We used a machine-learned model to estimate what the named method would give for every value below; these are not calculations or measurements. Some random noise has been added.

If you need the segregation energy per dopant atom for substitutional Zn on the Ge site at the boundary between Ge (001) and a film of Mg (remark: an idealized interface), ML-DFT (r2SCAN) gives about -0.6 eV.
In the ML-DFT (r2SCAN) description of the Zr interstitial at the interface of Ti₂AlN (MAX phase) on Si (110) (remark: an idealized interface), the solute segregation energy (energy with the dopant at its preferred interface site less that with it in the semiconductor) is -2.7 eV.
According to ML-DFT (r2SCAN), the interfacial dopant segregation energy for Bi on a host lattice site located at the Si (001)/Yb (fcc) boundary (remark: an idealized interface) equals about -1.48 eV.
The value we adopt for the ML-DFT (r2SCAN) interface segregation energy (referenced to the dopant inside the semiconductor, negative if the best interface site attracts it) of Se on the Si sublattice at the interface of Ti₂Pd₃ on SiGe (110) (remark: an idealized interface) is about -2.6 eV.
The interface segregation energy that ML-DFT (r2SCAN) assigns to a single Ni interstitial at the interface that SiGe (001) forms with SrO (remark: an idealized interface; a learned potential made the glass) is about -0.3 eV.
The ML-DFT (r2SCAN) number for the minimum segregation energy (interface minus semiconductor interior, at the most favourable site) of the Ti/Ge (110) heterointerface hosting an extra Ag atom between lattice sites (remark: an idealized interface) is -2.43 eV.
According to ML-DFT (r2SCAN), the solute segregation energy (energy with the dopant at its preferred interface site less that with it in the semiconductor) for an interstitial Cu atom where Y₀.₈Sr₀.₂O₁.₄ meets Si (001) (remark: an idealized interface; a learned potential made the glass) equals 0.03 eV.
